Estimated by a model fitted to DFT

We ran ML-HSE06 on the nearest-neighbour configuration of Ga at a site normally held by Hf and a single Be atom replacing Hf in Hf0.5Zr0.5O2 in hafnia's polar orthorhombic form, with Hf and Zr in alternate (001) planes (remark: shallow levels aren't counted) and found that its ε(-1/-3) above the valence band maximum is 1.74 eV.